These calculated values have been blurred a little, so none is exact

When one C atom in place of a host O atom adjacent to Zr on the Hf sublattice in monoclinic HfO2 is calculated with approximate HSE06, the binding energy (positive if they attract) (C_O(-2) + Zr_Hf(0) → C_O–Zr_Hf(-2)) is 0.02 eV.